{"compound": "VSb2 on diamond(001)", "method": "ML-r2SCAN with HSE06 band edges", "remark": "this method failed a lab check", "p-type Schottky barrier [eV]": 1.22}
{"compound": "PdTe2 on CdTe(001)", "method": "ML-r2SCAN with HSE06 band edges", "remark": "this method failed a lab check", "p-type Schottky barrier [eV]": 0.63}
{"compound": "ErH2 on InAlP2(001)", "method": "ML-r2SCAN with HSE06 band edges", "remark": "this method failed a lab check; 4f levels left out", "p-type Schottky barrier [eV]": 1.50}
{"compound": "SrGe/AlGaN2 (10-10)", "method": "ML-r2SCAN with HSE06 band edges", "remark": "this method failed a lab check", "p-type Schottky barrier [eV]": 2.59}
{"compound": "YIn on AlAs(110)", "method": "ML-r2SCAN with HSE06 band edges", "remark": "this method failed a lab check", "p-type Schottky barrier [eV]": 1.39}
{"compound": "MgCu2/c-BN (001)", "method": "ML-r2SCAN with HSE06 band edges", "remark": "this method failed a lab check", "p-type Schottky barrier [eV]": 2.59}
{"compound": "Nb3Ge/AlGaN2 (0001)", "method": "ML-r2SCAN with HSE06 band edges", "remark": "this method failed a lab check", "p-type Schottky barrier [eV]": 2.88}
{"compound": "TiCu2Al on H-terminated diamond(001)", "method": "ML-r2SCAN with HSE06 band edges", "remark": "this method failed a lab check", "p-type Schottky barrier [eV]": 0.43}